# Neural-network predictions for real and hypothetical materials (not simulated directly)

According to ML-r²SCAN, a neutral Si vacancy in In$_{2}$Ga$_{3}$Si [R32] (Si-rich limit) has a formation energy of 0.49 eV.
At the ML-r2SCAN+rVV10 level, a neutral Se vacancy in RaIn4Se7 [Pmn21] (Se-rich) shows a formation energy of 1.44 eV.
According to ML-r²SCAN, a neutral Hg vacancy in Y$_{6}$Hf$_{5}$In$_{3}$Ag$_{4}$Hg$_{2}$ [I4/mmm] (Hg-rich limit) has a formation energy of 2.26 eV.
According to ML-r²SCAN, a neutral B vacancy in CaSn(BO$_{3}$)$_{2}$ [R-3] (B-rich limit) has a formation energy of 10.15 eV.
At the ML-r²SCAN level, a neutral Ta vacancy in TaSn$_{2}$ [Fddd] (Ta-rich limit) shows a formation energy of 1.49 eV.
At the ML-r²SCAN level, a neutral Sc vacancy in Sc$_{3}$Mg$_{5}$ [Cmmm] (Sc-rich limit) shows a formation energy of 1.56 eV.
According to ML-r2SCAN+rVV10, a neutral S vacancy in SrAsS3 [P1] (S-rich) has a formation energy of 0.52 eV.
At the ML-r²SCAN level, a neutral Se vacancy in Y$_{2}$InSe [Cmcm] (Se-rich limit) shows a formation energy of 4.73 eV.
At the ML-r²SCAN level, a neutral Hg vacancy in HgSnGeO$_{5}$ [C2/c] (Hg-rich limit) shows a formation energy of 4.21 eV.
At the ML-r²SCAN level, a neutral O vacancy in Rb$_{6}$Ta$_{4}$Sn$_{4}$Sb$_{12}$O$_{47}$ [C2/m] (O-rich limit) shows a formation energy of 2.34 eV.
At the ML-r²SCAN level, a neutral Se vacancy in Ba$_{4}$Mn$_{2}$Se [I-42d] (Se-rich limit) shows a formation energy of 4.59 eV.
At the ML-r²SCAN level, a neutral Al vacancy in LuAuAl [P-62m] (Al-rich) shows a formation energy of 1.91 eV.
According to ML-r²SCAN, a neutral Ba vacancy in BaFeB [P4/nmm] (Ba-rich limit) has a formation energy of 1.72 eV.
According to ML-r²SCAN, a neutral Gd vacancy in gadolinium monosilicide [Fm-3m] (Gd-rich limit) has a formation energy of 4.02 eV.
According to ML-r²SCAN, a neutral Li vacancy in Li$_{2}$In$_{2}$SeS$_{3}$ [C2] (Li-rich limit) has a formation energy of 3.90 eV.
At the ML-r²SCAN level, a neutral Y vacancy in Y$_{2}$B [I4$_{1}$/amd] (Y-rich limit) shows a formation energy of 2.41 eV.
At the ML-r²SCAN level, a neutral O vacancy in Sr$_{3}$Eu$_{2}$TiO$_{7}$ [R-3m] (O-rich limit) shows a formation energy of 6.40 eV.
According to ML-r²SCAN, a neutral Ni vacancy in PrNiGe$_{4}$ [Cmcm] (Ni-rich limit) has a formation energy of 1.35 eV.
According to ML-r²SCAN, a neutral O vacancy in AcNiO$_{2}$ [P4/mmm] (O-rich limit) has a formation energy of 5.24 eV.
According to ML-r²SCAN, a neutral Ti vacancy in Ti$_{6}$C$_{3}$N [R3] (Ti-rich limit) has a formation energy of 4.44 eV.
According to ML-r2SCAN+U, a neutral Cl vacancy in Ni$_{3}$Sb$_{4}$O$_{6}$Cl$_{6}$ [I-43m] (Cl-rich limit) has a formation energy of 3.28 eV.
At the ML-r²SCAN level, a neutral Sn vacancy in YSiSn [Pnma] (Sn-rich limit) shows a formation energy of 0.76 eV.
At the ML-r²SCAN level, a neutral Y vacancy in YCo$_{2}$Al$_{9}$ [P6/mmm] (Y-rich limit) shows a formation energy of 2.37 eV.
At the ML-r²SCAN level, a neutral Si vacancy in Pt3Si [Pnma] (Si-rich) shows a formation energy of 2.52 eV.
At the ML-r²SCAN level, a neutral O vacancy in Ca3ZnNb2O9 [P-3m1] (O-rich) shows a formation energy of 5.59 eV.
According to ML-r²SCAN, a neutral O vacancy in TlPb$_{2}$NbO$_{6}$ [Fm-3m] (O-rich limit) has a formation energy of 1.43 eV.
At the ML-r²SCAN level, a neutral N vacancy in GaIn$_{8}$N$_{4}$ [I4/m] (N-rich limit) shows a formation energy of 0.28 eV.
According to ML-r²SCAN, a neutral N vacancy in Zr$_{2}$GeN$_{4}$ [Fd-3m] (N-rich limit) has a formation energy of 1.07 eV.
At the ML-r²SCAN level, a neutral Mo vacancy in MoRuP [P-62m] (Mo-rich limit) shows a formation energy of 0.96 eV.
According to ML-r²SCAN, a neutral O vacancy in SrAuO2 [C2/m] (O-rich) has a formation energy of 2.19 eV.
At the ML-r²SCAN level, a neutral Y vacancy in Y$_{3}$Mg$_{3}$NiGa$_{2}$ [P-62m] (Y-rich limit) shows a formation energy of 3.16 eV.
At the ML-r²SCAN level, a neutral Y vacancy in Y$_{3}$Bi$_{4}$ [Cmcm] (Y-rich limit) shows a formation energy of 3.00 eV.